Properties predicted by machine learning for possibly hypothetical materials (not first-principles results):

With ML-r²SCAN, we obtain for Pd₂AgBi (Pmma) an estimated bandgap energy of 0.00 eV.
With ML-r2SCAN+rVV10, we obtain for Ba2YMg4Mo2N9 (P-3m1) an estimated bandgap energy of 2.32 eV.
With ML-r²SCAN, we obtain for ordered NbCu₇Te₂.₅Se₁₀.₅ (C2) an estimated bandgap energy of 0.00 eV.
Calculations on Y5ZrB2Pt10 (Immm) with ML-r²SCAN yield an estimated bandgap energy of 0.00 eV.
With ML-r²SCAN, we obtain for Sr₆Al₂O (I4/mmm) an estimated bandgap energy of 0.00 eV.
Calculations on Fe8IrO8 (Fm-3m) with ML-r²SCAN yield an estimated bandgap energy of 0.00 eV.
With ML-r²SCAN, we obtain for calcite-type YbBO₃ an estimated bandgap energy of 0.58 eV.
Calculations on Ba₃Rh₂Bi₄ (C2/m) with ML-r2SCAN+rVV10 yield an estimated bandgap energy of 0.00 eV.
Calculations on Na₂CuZnMg₃Pb₂ (Imm2) with ML-r²SCAN yield an estimated bandgap energy of 0.00 eV.
Calculations on CsAgTiS₃ (Cmcm) with ML-r2SCAN+rVV10 yield an estimated bandgap energy of 0.65 eV.
With ML-r²SCAN, we obtain for CuGa₃Te₄ (I4/mmm) an estimated bandgap energy of 0.00 eV.
Calculations on La3Hf2 (C2/c) with ML-r²SCAN yield an estimated bandgap energy of 0.00 eV.